Surrogate-model predictions for real and hypothetical materials:

AlGaN₂(0001̄) contacted by Rh₂Si / ML-r2SCAN with HSE06 band edges (remark: this method failed a lab check) / ΦBn 2.04 eV
KSn4Se5 in I4/m / ML-r2SCAN+rVV10 / estimated electronic band gap 0.00 eV
BiOBr monolayer/Sb(0001) / ML-r2SCAN+rVV10 with HSE06 band edges (remark: this method failed a lab check) / ΦBn -0.19 eV
CdNaBSe₃ in P1̄, Na–B antisite pair, charge: 0 / ML-r2SCAN+rVV10 / total energy change on exchanging the positions of two nearby atoms 2.01 eV
amorphous Si23Se66Te11 / ML-r2SCAN+rVV10 (remark: a learned potential made the glass) / density (d) 3.78 g/cm^3
gold containing dissolved hydrogen at 600 kelvin / ML-DFT-r2SCAN / GB segregation free energy -0.13 eV
non-crystalline 64.9SiO₂–29.7Y₂O₃–5.4Al₂O₃ (mol%) / an ML model of a learned potential / mass per unit volume 3.70 g/cm^3
Ti₆Ge₄Mo₅O₃₅ in C2 / ML-DFT-r2SCAN / ion-clamped dielectric constant (r²SCAN) 4.91
ErAsTe in Pnma / ML-DFT-HSE06 (remark: 4f levels left out) / estimated electronic band gap 0.26 eV
In₂MnCd₄Te₈ in I4̄m2 / ML-r2SCAN+rVV10 / electron effective mass m* 0.152 m0
tetragonal TiAl(101) with a tetragonal Mo₅Ge₃(110) overlayer / ML-r2SCAN+rVV10 (remark: this method failed a lab check) / work of separation per unit area 3.87 J/m²
MoSi₂N₄ monolayer/Pb(110) / ML-r2SCAN+rVV10 with HSE06 band edges (remark: this method failed a lab check) / ΦBn 0.12 eV
Cd(0001) on Ta2Si(112) (CuAl2 structure) / ML-r2SCAN+rVV10 (remark: this method failed a lab check) / interface separation energy 2.15 J/m²
Rb₂N₃I in Pna2₁ / ML-DFT-HSE06 / estimated electronic band gap 5.21 eV
NbMo3 in R-3m, (12-38) surface / ML-DFT-r2SCAN / surface energy per unit area 3.17 J/m²
cubic KTaO₃(100)/rhombohedral ZrCl₂(0001), coincidence cell 2 / ML-r2SCAN+rVV10 with HSE06 band edges / VBM of the film relative to the substrate -1.85 eV